# Neural-network predictions for known or invented materials

Calculations on In0.75Al0.125Ga0.125P/In0.0625Al0.9375As0.9375P0.0625 on a (001) Al0.9375Ga0.0625As substrate with ML-HSE06 + SOC (remark: this method failed a lab check) yield an electron barrier from the first layer into the second of 0.11 eV.

Calculations on the (311) surface of Sr2GaTaO6 (Fm-3m) with ML-r2SCAN yield an ionization potential of 5.30 eV.